Estimated by a model fitted to DFT

When Si substituting for Hf complexed with a vanadium interstitial in monoclinic hafnium oxide is calculated with ML-DFT-HSE06, the complex binding energy (Si_Hf[1-] + vanadium_i[1-] → (Si_Hf-vanadium_i)[2-], energy cost of separating the pair) is 1.49 eV.